Crystal  Space group  Functional  Remark  Predicted band gap [eV]
trigonal CsK₂HoP₂O₈  P3̄m1, trigonal  ML-hybrid DFT (HSE06)  4f levels left out  6.81